Estimated by a model fitted to DFT

Calculations on Im-3m Li(110) on I4/mmm Tb2O2Te(103) with ML-estimated r2SCAN+rVV10 (remark: this method failed a lab check: work of separation) yield a work of separation of 1.3 J/m^2.

Calculations on cubic Mo3Al2C(110) with a hexagonal YbSi2(11-21) overlayer with ML-estimated r2SCAN+rVV10 yield a work of separation of 3.1 J/m^2.

Calculations on monoclinic Ba2ZnO3(001) with a cubic ZnAl2O4(100) overlayer with ML-estimated r2SCAN+rVV10 yield a work of separation of 2.4 J/m^2.

With ML-estimated r2SCAN+rVV10, we obtain for rhombohedral MoS2(0001) with a rhombohedral MgPSe3(0001) overlayer a work of separation of 0.3 J/m^2.

With ML-estimated r2SCAN+rVV10, we obtain for monoclinic CuNbO3(110) with a tetragonal TeO2(101) overlayer a work of separation of 0.7 J/m^2.

Calculations on tetragonal Mo2N(001) with a cubic CoSi(110) overlayer with ML-estimated r2SCAN+rVV10 yield a work of separation of 3.3 J/m^2.

With ML-estimated r2SCAN+rVV10, we obtain for hexagonal Mo2GaC(10-10) with a cubic TiTc(110) overlayer a work of separation of 3.9 J/m^2.

With ML-estimated r2SCAN+rVV10, we obtain for cubic Ca3SnO(100) with a tetragonal TaTe4(100) overlayer (remark: this method failed a lab check: work of separation) a work of separation of 1 J/m^2.

Calculations on P4/mmm TaRu(110) on R-3m RbDyO2(0001) with ML-estimated r2SCAN+rVV10 (remark: this method failed a lab check: work of separation) yield a work of separation of 0.4 J/m^2.

Calculations on hexagonal PbI2(0001) [4H polytype] with a trigonal HfSe2(0001) overlayer with ML-estimated r2SCAN+rVV10 yield a work of separation of 0.2 J/m^2.

With ML-estimated r2SCAN+rVV10, we obtain for monoclinic CaAl4O7(110) with a tetragonal Hf5Te4(110) overlayer (remark: this method failed a lab check: work of separation) a work of separation of 1.3 J/m^2.

With ML-estimated r2SCAN+rVV10, we obtain for cubic Nb3Ge(110) with a hexagonal Pd2Ge(10-10) overlayer a work of separation of 4.3 J/m^2.

With ML-estimated r2SCAN+rVV10, we obtain for orthorhombic LaFeO3(100) with a hexagonal Zr(0001) overlayer (remark: this method failed a lab check: work of separation) a work of separation of 3.3 J/m^2.

Calculations on tetragonal Hf2Si(101) with a cubic Fe(110) overlayer with ML-estimated r2SCAN+rVV10 yield a work of separation of 3.6 J/m^2.

With ML-estimated r2SCAN+rVV10, we obtain for Fm-3m KF(100) on Pa-3 RuS2(100) a work of separation of 0.4 J/m^2.

Calculations on P63/m Nb3S4(10-10) on Pm-3n V3Sb(110) with ML-estimated r2SCAN+rVV10 yield a work of separation of 3.4 J/m^2.